Estimated by a model fitted to DFT

* InGaZnO4 (space group P2/m), S on the O sublattice directly beside the V_In defect, an ordered alloy: surrogate HSE06 (remark: shallow levels aren't counted) charge transition level (+2/+1) below the conduction band minimum 1.6 eV
* alpha-quartz SiO2, Be_Si-Sn_Si pair: surrogate HSE06 (remark: shallow levels aren't counted) CBM-referenced depth of ε(+1/0) 7.58 eV
* polar orthorhombic HfO2, W on Hf's site next to a vacancy of O: estimated HSE06 (remark: shallow levels aren't counted) ε(-3/-4) measured down from the conduction band edge 0.86 eV
* alpha-Al2O3 (space group R-3c), In on Al's site next to interstitial Ni: ML-estimated HSE06 (remark: shallow levels aren't counted) charge transition level (+2/+1) below the conduction band minimum 5.33 eV